Estimates, from a fitted model

Columns: ML-estimated enthalpy of formation [eV/atom]; ML-estimated bulk modulus [GPa]; ML-estimated average atomic volume [Å³ per atom]; ML-estimated point of fusion [kelvin]; ML-estimated room-temperature thermal conductivity [W/(m K)]
SrEr4Al2C5 (strontium erbium aluminum carbide), -0.55 102 16.57 1972 5.5
Cd-Ni compound CdNi3 (space group #204), -0.02 143 12.91 1317 28.8
Tl-Ir compound TlIr (space group #10), 0.22 131 18.78 1413 13.2
LaCa4V5O18 (lanthanum calcium vanadium oxide), -2.94 75 14.00 1447 2.41
ErN5O14, -0.68 20.4 13.22 505 1.65
AuI3 (gold triiodide), -0.06 13.0 37.5 504 0.71
K3Hg5I4Cl9, -1.04 14.2 32.5 531 0.320
Ba2GeO4 (barium orthogermanate), -2.83 74 17.03 1880 2.17
CuSO2, -0.92 40.0 13.73 639 1.78
SrCd2Br6 (strontium cadmium bromide), -1.53 22.1 30.8 845 0.76
Co2NiI6 (cobalt nickel iodide), -0.34 17.1 30.6 773 1.43
La3Si5 (lanthanum silicide), -0.75 76 22.3 1763 12.7
RuO4Cl (space group #225), -0.41 24.1 15.40 560 4.00
Ho5Sb3 (holmium antimonide), -1.10 70 26.9 2298 6.2
BaOF, -3.19 66 17.98 1505 2.18
Y-Be-Au compound Y4Be6Au23, -0.42 134 16.52 1389 27.8
SrNa2O2 (strontium sodium oxide), -2.15 66 15.19 1689 6.5
SrMg(CO3)2, -2.43 83 11.31 1340 3.14
Ba2RuSe4 (barium ruthenium selenide), -1.38 43.7 28.1 1355 0.66
CaGdSiO4F, -3.71 117 12.56 1958 2.48
HoCr2, 0.05 89 17.55 1594 4.81
IrC3O3 (space group #14), -0.68 18.9 16.40 750 5.3
H6O6Sr2Zn (space group #14), -1.78 47.4 10.09 891 1.95